Surrogate-model predictions

Within ML-predicted HSE06, Cl on the Si site next to a vacancy on the Si site in 4H-SiC is found to have a binding energy of the +2 complex of 2.05 eV. Within estimated HSE06, the V_Zn-Be_i pair in B4 ZnO is found to have a binding energy of the neutral pair of 7.38 eV. Within estimated HSE06, Ag on Zr's site next to Ti on Hf's site in Hf0.5Zr0.5O2 in hafnia's polar orthorhombic form, with Hf and Zr in alternate (001) planes is found to have a binding energy of the 0 complex of 0.38 eV. Within ML-estimated HSE06, a Ti atom occupying a Hf site next to an extra, interstitial Ni atom in monoclinic HfO2 is found to have a binding energy of the pair in charge state -2 of 0.66 eV. A complex of an extra, interstitial N atom and an extra, interstitial N atom in diamond was studied in estimated HSE06, where its neutral-state association energy equals 4.15 eV. Within ML-predicted HSE06, substitutional C on the O site in the first coordination shell of Y substituting for Si in α-quartz SiO2 is found to have a binding energy evaluated at mid-gap of 0.87 eV. The first-neighbour pair formed by the Te-on-O substitution and substitutional W on the Zr site in monoclinic ZrO2 was studied in ML-HSE06, where its binding energy (positive if they attract) (Te_O(+6) + W_Zr(+2) → Te_O–W_Zr(+8)) equals -1.7 eV. An interstitial Co atom and an interstitial F atom side by side in silicon was studied in ML-predicted HSE06, where its binding energy for all-neutral constituents equals 1.57 eV.